Cs2BaRaPa2S8 (I4mm) by ML-r2SCAN and r2SCAN+rVV10 -> electronic part of the relative permittivity (ε_el) 5.33
amorphous Ga96Ta4 oxynitride with 12% N by ML-r²SCAN (remark: a learned potential made the glass) -> E_form -2.08 eV atom⁻¹
cubic lithium sulfide (110) with a cubic titanium nitride (100) overlayer by ML-r2SCAN+rVV10 with HSE06 band edges (remark: this method failed a lab check) -> barrier height Φ_Bn 1.31 eV
tetragonal Zr3GeO8(103) with a cubic niobium(100) overlayer by ML-r2SCAN+rVV10 with HSE06 band edges (remark: this method failed a lab check) -> barrier height Φ_Bn 1.39 eV
BeGeO3 (R-3c), F substitutional on O by ML-r2SCAN with HSE06 band edges (remark: further charges may be stable) -> (+1/0) thermodynamic transition level above the valence band edge 4.78 eV
ZnBeTe2 (R3m), (0001) surface by ML-r²SCAN -> surface energy γ 0.50 J m⁻²
glassy Ti0.63Mg0.37Ox by ML-r2SCAN+rVV10 (remark: a learned potential made the glass) -> dens. 3.69 g/cm^3
glassy Te0.73Se0.25Zr0.02 by ML-r2SCAN+rVV10 (remark: a learned potential made the glass) -> dens. 5.45 g/cm^3
IrRh3Sn6SrTe6 (R3) by ML-r²SCAN -> bulk elastic modulus 84 GPa
Zr3HfSi5Se (Cmcm), (010) slab by ML-GGA-PBEsol -> workfunction 4.78 eV
amorphous Hf34Si24Te42 by ML-r2SCAN+rVV10 (remark: a learned potential made the glass) -> dens. 7.74 g/cm^3
Si0.6875Ge0.3125/GaAs0.4375P0.5625 on Si0.75Ge0.25(001) by ML-HSE06 + SOC (remark: this method failed a lab check) -> ΔE_v (Si0.6875Ge0.3125 relative to GaAs0.4375P0.5625) 0.14 eV
Co4Fe4CdAl2C (F-43m) by ML-r²SCAN -> intraband plasma frequency 2.92 eV
glassy As0.71Si0.17Se0.08Ge0.04 by ML-HSE (remark: a learned potential made the glass) -> estimated electronic band gap ignoring tail states 1.80 eV
Nb5As3 (Pnma), Nb/As site exchange, charge: 0 by ML-r²SCAN -> site-exchange energy for two neighboring atoms 3.08 eV
Nd3CoAlS7 (P63) by ML-r²SCAN -> bulk elastic modulus 63 GPa
ScAgCaS3 (P21/m), N substitutional on S by ML-DD-RSH-CAM (remark: further charges may be stable) -> (0/-1) thermodynamic transition level above the valence band edge 0.07 eV
film of orthorhombic arsenic pentoxide (100) on hexagonal magnesium(10-10), lattice match 3 by ML-r2SCAN+rVV10 (remark: this method failed a lab check) -> interfacial work of separation 4.71 J m⁻²
Mn3Ba4O10 (Cmce) by ML-r2SCAN+U and HSE06 -> electronic part of the relative permittivity (ε_el) 4.67
Ag3Sb on GaAs(001) by ML-r2SCAN with HSE06 band edges (remark: this method failed a lab check) -> barrier height Φ_Bn 0.85 eV
Pb(111) on Ti-ended TiB2(0001) (aluminium diboride structure) by ML-r2SCAN+rVV10 (remark: this method failed a lab check) -> interfacial work of separation 2.86 J m⁻²
Ta2MnTe4 (P4/mmm) by ML-HSE -> estimated E_gap 0.00 eV
h-BN monolayer supported on Cu3Au(111) by ML-r2SCAN+rVV10 with HSE06 band edges (remark: this method failed a lab check) -> barrier height Φ_Bn 3.27 eV
In0.0625Ga0.9375N/In0.375Ga0.625N on AlN(10−10) by ML-HSE06 + SOC (remark: this method failed a lab check) -> ΔE_c (In0.375Ga0.625N relative to In0.0625Ga0.9375N) -0.77 eV